{"compound": "Ge4P3", "space_group": "R-3m", "method": "ML-r²SCAN+rVV10", "mean linear CTE at 300 K [×10⁻⁶ K⁻¹]": 13.1}
{"compound": "N2H9InP2O8", "space_group": "Fdd2", "method": "ML-r²SCAN, quasi-harmonic to first order", "direction-averaged linear expansion coefficient αL(300 K) computed with the r2SCAN functional [×10⁻⁶ K⁻¹]": 11.4}